To the reader: each result here is what a machine-learned model estimates the named functional would give, not a calculation or measurement. Some random noise has been added.

ML-estimated r²SCAN interfacial work of separation for an interface holding an amount of N equivalent to 1/4 ML between Pd(111) and MgAl2O4(001) (remark: not checked against measurements): about 0.4 J/m2.
The predicted relaxed work of adhesion for the Re(0001)/ZnO(10-10) interface with 1.3e15 atoms/cm² of N (remark: this method failed a lab check: a work of adhesion's change between two substrates), using ML-estimated r2SCAN+rVV10, is about 0.8 J/m2.
Within the ML-estimated r²SCAN approximation, the relaxed adhesion energy (work per area to split the interface, minimized over which surface keeps the impurity) for the Ag(001)/tungsten carbide-type TaN(10-10) interface with B at a coverage of 1.09 ML (remark: not checked against measurements) takes the value 1.37 J/m2.
The ML-estimated r²SCAN number for the relaxed film-substrate work of separation of the Au(001)-on-TaC(001) interface carrying Ti impurities at 7.6e14 cm⁻² (remark: not checked against measurements) is 2.3 J/m2.
For the TiN(001)/polar orthorhombic hafnia-type ZrO2(100) boundary decorated with H at a coverage of 0.38 ML (remark: not checked against measurements), ML-estimated r²SCAN gives the relaxed film-substrate work of separation as 1.0 J/m2.
Our ML-estimated r2SCAN+rVV10 estimate of the relaxed separation work (lower of the values for leaving the impurity on the film or on the substrate) for the Ag(001)/tungsten carbide-type TaN(10-10) stack with Ti at an areal density of 6.5 nm^-2 between the layers (remark: this method has passed no lab check, and failed one on pairs that react) is about 2.7 J/m2.
For ZnAl2O4(001) coated with Sn(100), with 13.8 B atoms per square nanometre at the boundary (remark: this method failed a lab check: a work of adhesion's change between two substrates), the ML-estimated r2SCAN+rVV10 relaxed interfacial work of separation is about 0.89 J/m2.
Method: ML-estimated r²SCAN; property: separation energy per unit area (after relaxation, impurity kept on the side that minimizes the energy); structure: WSi2(001) coated with K(110), with Zr at an areal density of 3.2 nm^-2 at the boundary (remark: not checked against measurements); value: 0.82 J/m2.
What does ML-estimated r2SCAN+rVV10 give for the work of separation after relaxation of the Zn(0001)/HfSi(111) boundary decorated with 9.3e14 B atoms per square centimetre (remark: this method has passed no lab check, and failed one on pairs that react)? 1.7 J/m2.
Note that the ML-estimated r2SCAN+rVV10 interfacial work of separation for CoSi2(110) coated with Bi(0001), with 10.0 H atoms per square nanometre at the boundary (remark: this method has passed no lab check, and failed one on pairs that react) is about 0.5 J/m2.
The ML-estimated r²SCAN relaxed separation energy per unit area for Sr(001) deposited over O at 2.50 monolayer coverage on ZrC(001) (remark: not checked against measurements) is 1.32 J/m2.
Evaluating the work of separation after relaxation for a layer of CuAu(101) on a substrate of 4H-type SiC(10-10) with 4.8 P atoms per square nanometre sandwiched between them (remark: not checked against measurements) with ML-estimated r²SCAN gives about 1.2 J/m2.
The interfacial work of separation (both surfaces relaxed, impurity retained by the one that binds it more strongly) that ML-estimated r2SCAN+rVV10 assigns to W(110) on Y2SiO5(-111) with Cr at a dose of 1.1e15 cm^-2 trapped beneath the film (remark: this method failed a lab check: a work of adhesion's change between two substrates) is 2.5 J/m2.
Modelling the interface between Ag(001) and SnO2(101) containing C at a coverage of 3/4 ML (remark: not checked against measurements) with ML-estimated r²SCAN, one finds that the separation energy per unit area (after relaxation, impurity kept on the side that minimizes the energy) is about 0.4 J/m2.
The ML-estimated r2SCAN+rVV10 number for the film-substrate work of separation (including relaxation, with the impurity remaining on the surface where it is more stable) of LaAlO3(10-10) covered first with B impurities at 7.1e14 cm⁻² and then with Ru(0001) (remark: this method failed a lab check: a work of adhesion's change between two substrates) is 1.87 J/m2.
The entry for a film of Ir(111) on V-terminated VB2(0001) with C impurities at 5.6e14 cm⁻² at the interface (remark: not checked against measurements) records the ML-estimated r²SCAN work of separation as 4.6 J/m2.
